Surrogate-model predictions

compound & system & functional & result \\
\hline
wurtzite GaN & Zr_Ga substitutional defect with one F atom in an interstitial position as its nearest neighbour & ML-predicted HSE06 & binding energy (positive if they attract) (Zr_Ga(+1) + F_i(0) → Zr_Ga–F_i(+1)) 0.6 eV \\
baddeleyite-type HfO2 & complex of substitutional Br on the O sublattice and Si at a Hf site & ML-HSE06 & binding energy associated with Br_O(+1) + Si_Hf(-2) → Br_O–Si_Hf(-1) 1.66 eV \\
SiC & N_C with a neighbouring V_C in the +3 charge state, 4H & estimated r2SCAN & migration barrier 4.39 eV \\
diamond cubic Si & nearest-neighbor pair of a F atom at an interstitial site and Re in place of one Si atom & ML-HSE06 & binding energy (Fermi level at the valence band's top) 0.11 eV \\